Surrogate-model predictions

The Ag-In pair (AgHf–InHf) in monoclinic HfO2 was studied in surrogate HSE (remark: shallow levels aren't counted), where its transition level (3-/4-) above E_v equals 2.33 eV.
Within surrogate HSE, the Zn-vacancy pair (ZnSi–VSi) in 4H-CSi (space group P63mc, #186) (remark: shallow levels aren't counted) is found to have a double acceptor level (-/2-) above E_v of 1.44 eV.
The Ga-Cr pair (Ga(Al)–Cr(i)) in α-Al2O3 (space group R-3c, #167) was studied in surrogate HSE (remark: shallow levels aren't counted), where its acceptor level (0/-) above E_v equals 6.82 eV.
The Si-Te pair (SiGa–TeO) in beta-Ga2O3 (space group C2/m, #12) was studied in ML-predicted HSE (remark: shallow levels aren't counted), where its transition level (7+/5+) above E_v equals 0.26 eV.
The Ta-vacancy pair (TaGa–VGa) in wurtzite GaN was studied in ML-estimated HSE (remark: shallow levels aren't counted), where its double donor level (2+/+) above E_v equals 0.34 eV.
Within surrogate HSE, the Cr-H pair (Cr(i)–H(i)) in diamond cubic Si (space group Fd-3m, #227) (remark: shallow levels aren't counted) is found to have a donor level (+/0) above E_v of 0.24 eV.